Estimates from a network trained on simulations for materials that may not exist

[ML-r2SCAN+rVV10 with HSE06 band edges] V(110) on C(111) (diamond structure): n-type Schottky barrier = 3.98 eV
[ML-r²SCAN] orthorhombic Ti6NiAgO9(111) surface (space group No. 67): E_surf = 1.05 J m⁻²